Surrogate-model predictions for real and hypothetical materials (not simulated directly):

At the ML-r²SCAN with HSE06's shift level, amorphous Si58Co42 oxide (remark: a learned potential made the glass; this method failed a lab check) shows an estimated Tauc-plot optical bandgap of 4.37 eV.
At the ML-r²SCAN with HSE06's shift level, Ti₂₀Te₅₃S₂₇ glass (remark: a learned potential made the glass; this method failed a lab check) shows an estimated Tauc-plot optical bandgap of 0.89 eV.
At the ML-r²SCAN with HSE06's shift level, Ge₁₉S₆₈Te₁₃ glass (remark: a learned potential made the glass; this method failed a lab check) shows an estimated Tauc-plot optical bandgap of 1.71 eV.
At the ML-r²SCAN with HSE06's shift level, amorphous Al82Sr12Zr6 oxide (remark: a learned potential made the glass; this method failed a lab check) shows an estimated Tauc-plot optical bandgap of 5.67 eV.
According to ML-r²SCAN with HSE06's shift, 22.7La₂O₃–40.5TeO₂–36.8ZrO₂ glass (mol%) (remark: a learned potential made the glass; this method failed a lab check) has an estimated Tauc-plot optical bandgap of 3.95 eV.
At the ML-r²SCAN with HSE06's shift level, amorphous Ga38Sb26Se36 (remark: a learned potential made the glass; this method failed a lab check) shows an estimated Tauc-plot optical bandgap of 0.78 eV.
According to ML-r²SCAN with HSE06's shift, amorphous Hf59Sr23Si13Ni5 oxide (remark: a learned potential made the glass; this method failed a lab check) has an estimated Tauc-plot optical bandgap of 5.31 eV.
At the ML-r²SCAN with HSE06's shift level, 80.2Al₂O₃–19.8GeO₂ glass (mol%) (remark: a learned potential made the glass; this method failed a lab check) shows an estimated Tauc-plot optical bandgap of 4.99 eV.
At the ML-r²SCAN with HSE06's shift level, amorphous As11Zn89 (remark: a learned potential made the glass; this method failed a lab check) shows an estimated Tauc-plot optical bandgap of 1.63 eV.
According to ML-r²SCAN with HSE06's shift, 31.5Y₂O₃–22.3Al₂O₃–36.9TiO₂–9.2SrO glass (mol%) (remark: a learned potential made the glass; this method failed a lab check) has an estimated Tauc-plot optical bandgap of 4.60 eV.
According to ML-r²SCAN with HSE06's shift, 77.6Al₂O₃–13.1HfO₂–5.6La₂O₃–3.7Ta₂O₅ glass (mol%) (remark: a learned potential made the glass; this method failed a lab check) has an estimated Tauc-plot optical bandgap of 5.77 eV.
At the ML-r²SCAN with HSE06's shift level, amorphous Ge57Ti34Si9 oxide (remark: a learned potential made the glass; this method failed a lab check) shows an estimated Tauc-plot optical bandgap of 4.71 eV.